Machine-learning estimates, not calculations

| formula | method | remark | work of separation [J/m²] |
|---|---|---|---|
| orthorhombic beryllium silicon nitride (100) on top of tetragonal zinc fluoride (101) | ML-predicted r2SCAN+rVV10 | - | 2.75 |
| tetragonal niobium arsenide (101) on top of hexagonal BaAg₅ (0001) | ML-predicted r2SCAN+rVV10 | - | 1.81 |
| CuAu (101) bonded to lithium tantalate (112̄0) | ML-predicted r2SCAN+rVV10 | this method failed a lab check: a work of adhesion's change between two substrates | 1.12 |
| orthorhombic Zr₃AlN (021) on top of cubic sodium (100) | ML-predicted r2SCAN+rVV10 | - | 1.1 |
| orthorhombic molybdenum digermanide (001) on top of cubic SiC₂N₄ (110) | ML-predicted r2SCAN+rVV10 | this method failed a lab check: work of separation | 0.77 |
| tetragonal lanthanum oxychloride (001) on top of rhombohedral RbLaSe₂ (101̄4) | ML-predicted r2SCAN+rVV10 | - | 0.31 |
| hexagonal cobalt (0001) on top of orthorhombic Cu₂HgSiSe₄ (010) | ML-predicted r2SCAN+rVV10 | this method failed a lab check: work of separation | 1.56 |
| P21/m Ir4Si5(001) on P-6m2 NbN(10-10) | ML-predicted r2SCAN+rVV10 | - | 2.66 |
| Pm-3m BaNbO3(100) on Fd-3m ZnAl2O4(100) | ML-predicted r2SCAN+rVV10 | this method failed a lab check: work of separation | 2.71 |
| cobalt aluminide (110) bonded to magnesium carbonate (101̄4) | ML-predicted r2SCAN+rVV10 | this method failed a lab check: a work of adhesion's change between two substrates | 0.47 |
| Im-3m Li(100) on Im-3m V(100) | ML-predicted r2SCAN+rVV10 | - | 1.68 |
| titanium aluminide (101) bonded to magnesium titanate (0001) | ML-predicted r2SCAN+rVV10 | this method failed a lab check: a work of adhesion's change between two substrates | 1.72 |
| orthorhombic yttrium orthoaluminate (100) on top of rhombohedral Sr₃P₂O₈ (011̄2) | ML-predicted r2SCAN+rVV10 | - | 1.75 |
| cubic silver (111) on top of orthorhombic zirconium disilicide (010) | ML-predicted r2SCAN+rVV10 | - | 2.39 |
| cubic YPt₃ (110) on top of cubic potassium magnesium hydride (110) | ML-predicted r2SCAN+rVV10 | this method failed a lab check: work of separation | 2.55 |
| rhombohedral nickel carbide (011̄2) on top of rhombohedral gallium oxide (101̄1) | ML-predicted r2SCAN+rVV10 | this method failed a lab check: work of separation | 2.31 |
| monoclinic Ta₂Te₃ (201̄) on top of cubic nickel (100) | ML-predicted r2SCAN+rVV10 | - | 1.5 |
| tetragonal barium hydride iodide (001) on top of trigonal praseodymium oxysulfide (0001) | ML-predicted r2SCAN+rVV10 | - | 0.21 |
| cubic lithium oxide (111) on top of orthorhombic NdRhO₃ (011) | ML-predicted r2SCAN+rVV10 | - | 1.41 |
| titanium aluminide (101) bonded to hafnium monosilicide (210) | ML-predicted r2SCAN+rVV10 | this method has passed no lab check, and failed one on pairs that react | 3.04 |
| monoclinic tantalum diarsenide (101̄) on top of rhombohedral cadmium chloride (0001) | ML-predicted r2SCAN+rVV10 | this method failed a lab check: work of separation | 0.2 |
| cubic cadmium telluride (110) on top of tetragonal CsAgO (101) | ML-predicted r2SCAN+rVV10 | - | 0.47 |
| cubic copper (111) on top of cubic zinc telluride (100) | ML-predicted r2SCAN+rVV10 | this method failed a lab check: work of separation | 1.18 |
| Ir(001) on SiC(110) (zinc blende structure) | ML-predicted r2SCAN+rVV10 | this method failed its lab check | 4.43 |
| tetragonal ditantalum silicide (101) on top of tungsten (111) [Im3̄m] | ML-predicted r2SCAN+rVV10 | - | 5.13 |
| cubic copper (100) on top of orthorhombic chromium sulfide bromide (001) | ML-predicted r2SCAN+rVV10 | this method failed a lab check: work of separation | 0.36 |
| cubic V₃Ge (111) on top of hexagonal molybdenum disulfide (0001) | ML-predicted r2SCAN+rVV10 | this method failed a lab check: work of separation | 1.53 |
| hexagonal zirconium diboride (101̄1) on top of hexagonal tantalum diboride (0001) | ML-predicted r2SCAN+rVV10 | - | 4.51 |
| tetragonal Mo₃B₂ (100) on top of tetragonal zinc gallium telluride (100) | ML-predicted r2SCAN+rVV10 | this method failed a lab check: work of separation | 1.87 |
| cubic ruthenium aluminide (110) on top of hafnium oxide (100) [Pca2₁] | ML-predicted r2SCAN+rVV10 | this method failed a lab check: work of separation | 1.69 |
| hexagonal KSnAs (101̄0) on top of tetragonal Ca₄P₂O (101) | ML-predicted r2SCAN+rVV10 | - | 0.85 |
| cubic Nb₃Au (110) on top of orthorhombic Cu₃Sn (100) | ML-predicted r2SCAN+rVV10 | - | 3.53 |